CuMg8Al15O32 in R-3m, no. 166 by ML-DFT (r2SCAN) => shear modulus 104 GPa